Estimates, from a fitted model

Columns: ML-estimated band gap [electron volts]; ML-estimated low-frequency dielectric constant; ML-estimated modulus of rigidity [gigapascals]; ML-estimated Debye temperature [K]; ML-estimated bulk modulus [GPa]
Sr2PtN2 | 0.78 17.4 41 292 79
Pt0.0299Sn0.9671O (space group Pnma, No. 62) | 1.19 17.7 28 299 37.1
HfS0.11Se1.89 | 1.20 31.7 25 195 36.5
RbScSe2 | 2.40 13.1 26 251 43.8
Ni3P2Se8 (space group P-3m1, No. 164) | 1.17 10.4 17 186 29.2
Lu0.5Er0.5H5Se2O8 | 5.17 7.2 17 295 30.7
K2NaBiCl6 | 3.21 10.0 9 189 18.6
Al4SiC2.4Ge1.6 | 1.45 17.0 79 581 126